Estimated by a model fitted to DFT

ML-r2SCAN+rVV10 gives a tetragonal ZnGa2Se4(001)/tetragonal Cu2ZnGeSe4(001) stack a W_sep of 0.93 J/m2.
ML-r2SCAN+rVV10 gives the interface between CoAl(110) and VC(001) (rock salt type) (remark: this method has passed no lab check, and failed one on pairs that react) a W_sep of 2.79 J/m2.
ML-r2SCAN+rVV10 predicts that a cubic ZrC(100)/C15 MgCu2(100) stack has a W_sep of 2.36 J/m2.
ML-r2SCAN+rVV10 predicts that a tetragonal MoSi2(001)/rhombohedral HgIn(11-20) stack has a W_sep of 1.47 J/m2.
ML-r2SCAN+rVV10 predicts that a fcc Pb(111)/orthorhombic BaAg2(011) stack has a W_sep of 1.07 J/m2.
ML-r2SCAN+rVV10 predicts that the interface between Rh(111) and YPO4(100) (zircon type) (remark: this method failed a lab check: a work of adhesion's change between two substrates) has a W_sep of 0.9 J/m2.
ML-r2SCAN+rVV10 gives P-31m Ta2N(10-10) on Fm-3m Al(111) a W_sep of 3.14 J/m2.
ML-r2SCAN+rVV10 gives a hexagonal MgTe(10-10)/trigonal SnSe2(0001) stack a W_sep of 0.22 J/m2.
ML-r2SCAN+rVV10 predicts that the interface between Ca(111) and Pb-terminated PbTiO3(100) (tetragonal perovskite type) (remark: this method failed a lab check: a work of adhesion's change between two substrates) has a W_sep of 0.97 J/m2.
ML-r2SCAN+rVV10 gives P63/mmc Dy(10-10) on R-3m Y2C(0001) a W_sep of 1.72 J/m2.
ML-r2SCAN+rVV10 gives P63/mmc Mg(10-10) on I-42d MgGeAs2(100) (remark: this method failed a lab check: work of separation) a W_sep of 1.33 J/m2.
ML-r2SCAN+rVV10 gives a hexagonal Tm(0001)/rhombohedral GaF3(0001) stack (remark: this method failed a lab check: work of separation) a W_sep of 3.71 J/m2.
ML-r2SCAN+rVV10 gives an orthorhombic Ru2Si(010)/cubic CdSe(110) stack (remark: this method failed a lab check: work of separation) a W_sep of 1.59 J/m2.
ML-r2SCAN+rVV10 predicts that Ga(010) on Si2N2O(110) (sinoite structure) (remark: this method failed its lab check) has a W_sep of 1.52 J/m2.
ML-r2SCAN+rVV10 predicts that a TiSi2(111) (Fddd)/tetragonal Y2BiO2(103) stack has a W_sep of 1.12 J/m2.
ML-r2SCAN+rVV10 gives a tetragonal FePt(001)/hexagonal HfB2(11-20) stack a W_sep of 4.59 J/m2.